Calculated results with some random noise added

compound	symmetry	system	theory	remark	result
ZnO	-	Zn vacancy	approximate HSE	-	(-/2-) level relative to the valence band maximum 0.5 eV
m-HfO$_2$	-	C at the O position next to Nb at the Hf position	approximate HSE	C_O–Nb_Hf(+5) may not be converged	E$_{bind}$ (isolated defects minus complex) for ($\mathrm{C_{O}}$-$\mathrm{Nb_{Hf}}$)$^{5+}$ formed from $\mathrm{C_{O}}^{4+}$ + $\mathrm{Nb_{Hf}}^{+}$ -0.67 eV
zircon-type HfSiO$_4$	-	antisite Si on the Hf sublattice	approximate HSE	-	(-/2-) level relative to the valence band maximum 5.16 eV
c-In$_2$O$_3$	-	Mg at the In position next to Mo at the In position	approximate HSE	-	E$_{bind}$ (isolated defects minus complex) for ($\mathrm{Mg_{In}}$-$\mathrm{Mo_{In}}$)$^{2+}$ formed from $\mathrm{Mg_{In}}^{-}$ + $\mathrm{Mo_{In}}^{3+}$ 1.21 eV
MgO	Fm-3m	N on O's site next to Sc on Mg's site	approximate HSE	-	E$_{bind}$ (isolated defects minus complex) for neutral pair from neutral constituents 5.12 eV
4H-SiC	P63mc	B on C's site next to Mg on Si's site	approximate HSE	B_C–Mg_Si can rearrange into a lower defect	E$_{bind}$ (isolated defects minus complex) for ($\mathrm{B_{C}}$-$\mathrm{Mg_{Si}}$)$^{-}$ formed from $\mathrm{B_{C}}^{-}$ + $\mathrm{Mg_{Si}}^{0}$ 1.31 eV
cubic CaF$_2$	Fm$\bar{3}$m	Na at the Ca position	approximate HSE	-	(0/-) level relative to the valence band maximum 1.46 eV
monoclinic HfZrO$_4$	Pc	Al at the Hf position next to Y at the Zr position, alloy with ordered site occupancy	approximate HSE	-	E$_{bind}$ (isolated defects minus complex) for Fermi energy at the conduction band edge 0.17 eV
cubic Sc$_2$O$_3$	Ia$\bar{3}$	Zr at the Sc position next to Zr at the Sc position	approximate HSE	-	E$_{bind}$ (isolated defects minus complex) for Fermi energy at mid-gap -0.21 eV
Si	-	Au substitutional next to a P substitutional	approximate HSE	-	(+/0) level relative to the valence band maximum -0.05 eV
α-quartz SiO$_2$	P3$_2$21	C at the Si position next to Ge at the Si position	approximate HSE	the host may rearrange around C_Si–Ge_Si(-2)	(0/2-) level's depth below the conduction band minimum 1.47 eV
zincblende SiGe	F$\bar{4}$3m	Ge vacancy next to H in an interstitial position, alloy with ordered site occupancy	approximate HSE	v_Ge–H_i(0) can rearrange into a lower defect; v_Ge–H_i(-1) can rearrange into a lower defect	(0/-) level relative to the valence band maximum 0.43 eV
wurtzite BeO	-	O vacancy next to an O vacancy	approximate HSE	-	(2+/+) level's depth below the conduction band minimum 5.8 eV
cubic Y$_2$O$_3$	Ia$\bar{3}$	Ge at the Y position next to an O vacancy	approximate HSE	-	(2-/3-) level relative to the valence band maximum 4.96 eV
θ-Al$_2$O$_3$	-	diffusion of Al-site Be via Al vacancies, net charge -4	approximate r²SCAN	The guest and the vacancy have formal charges of one sign, so they may repel, and be kept together only by the definition	migration energy (E$_m$) parallel to [0 1 0] 2.76 eV
α-quartz GeO2	P3121	Hf on Ge's site next to Y on Ge's site	approximate HSE	Hf_Ge–Y_Ge(0) is lower with its parts further apart; the host may rearrange around Hf_Ge–Y_Ge(+1); a lower state of Hf_Ge–Y_Ge(+1) may be missing	(+/0) level relative to the valence band maximum 1.35 eV
Ge	-	N substitutional next to F in an interstitial position	approximate HSE	-	E$_{bind}$ (isolated defects minus complex) for neutral pair from neutral constituents 1.8 eV
alpha-SnO	P4/nmm	Ga at the Sn position next to Y at the Sn position	approximate HSE	-	E$_{bind}$ (isolated defects minus complex) for ($\mathrm{Ga_{Sn}}$-$\mathrm{Y_{Sn}}$)$^{0}$ formed from $\mathrm{Ga_{Sn}}^{-}$ + $\mathrm{Y_{Sn}}^{+}$ 0.11 eV
beta-Ga$_2$O$_3$	-	Ti at the Ga position next to Zr at the Ga position	approximate HSE	-	E$_{bind}$ (isolated defects minus complex) for neutral pair from neutral constituents 0.28 eV
diamond (C)	-	Mg substitutional next to a Si substitutional	approximate HSE	-	E$_{bind}$ (isolated defects minus complex) for ($\mathrm{Mg_{C}}$-$\mathrm{Si_{C}}$)$^{0}$ formed from $\mathrm{Mg_{C}}^{0}$ + $\mathrm{Si_{C}}^{0}$ 2.49 eV
GaN	-	Ge at the Ga position next to Zn at the Ga position	approximate HSE	-	E$_{bind}$ (isolated defects minus complex) for ($\mathrm{Ge_{Ga}}$-$\mathrm{Zn_{Ga}}$)$^{0}$ formed from $\mathrm{Ge_{Ga}}^{+}$ + $\mathrm{Zn_{Ga}}^{-}$ 0.59 eV
ZnSe	-	diffusion of Zn-site Cd via Zn vacancies, doubly negative	approximate r²SCAN	-	migration barrier for 3D diffusion 1.41 eV
BN	F-43m	S migration by the vacancy mechanism, zinc-blende, on N's site, paired with a vacancy of N, charge +2	approximate r²SCAN	-	migration barrier for 3D diffusion 7.51 eV
2H-WS$_2$	-	Cl at the S position next to Re at the W position	approximate HSE	the donor level of Re_W is probably too deep	E$_{bind}$ (isolated defects minus complex) for neutral pair from neutral constituents 0.68 eV
GaAs	-	C at the As position next to Se at the As position	approximate HSE	-	E$_{bind}$ (isolated defects minus complex) for ($\mathrm{C_{As}}$-$\mathrm{Se_{As}}$)$^{0}$ formed from $\mathrm{C_{As}}^{-}$ + $\mathrm{Se_{As}}^{+}$ -0.05 eV
anatase TiO$_2$	-	$\mathrm{Sn_{i}}$ diffusion, net charge +4	approximate HSE	In r2SCAN a form with the displaced host atom further from the guest, or the host further rearranged, lies up to 0.2 eV below the lowest compact form	migration barrier for 3D diffusion 1.2 eV
monoclinic ZrO$_2$	-	Cl at the O position next to Y at the Zr position	approximate HSE	-	E$_{bind}$ (isolated defects minus complex) for neutral pair from neutral constituents 4.54 eV
rhombohedral perovskite LaAlO$_3$	-	Ca at the La position next to a La vacancy	approximate HSE	the host may rearrange around Ca_La–v_La(0); Ca_La–v_La(-4) may not be converged	(0/4-) level relative to the valence band maximum 0.86 eV